K2GdSb2F15 [P3m1] | ML-DFT-r2SCAN | E_f -3.1 eV per atom
tetragonal strontium platinum nitride (Sr2PtN2) [I4/mmm] | ML-r²SCAN and HSE06 | ε∞ 7.0
cobalt(0001) on a MoN-terminated molybdenum mononitride (11−20) (δ-MoN structure) substrate | ML-r²SCAN+rVV10 (remark: this method failed a lab check) | work of separation W_sep 3.6 J m⁻²
orthorhombic TiSn2 intermetallic [Fddd] | ML-DFT-r2SCAN | bulk modulus K 86 GPa